Surrogate-model predictions

ML-predicted r2SCAN+rVV10 gives tetragonal TiAl3(001) deposited on cubic SrTiO3(110) (remark: this method failed a lab check: work of separation) a work of separation of 1.72 J/m². ML-predicted r2SCAN+rVV10 gives tetragonal Ir3Si(101) deposited on hexagonal Ti2AlC(0001) a work of separation of 6.28 J/m². ML-predicted r2SCAN+rVV10 gives Pca21 ZrO2(100) on R-3m BaGeF6(10-10) a work of separation of 0.68 J/m². ML-predicted r2SCAN+rVV10 predicts that Pm-3m CoAl(110) on P4/mmm TaRu(101) has a work of separation of 4.69 J/m².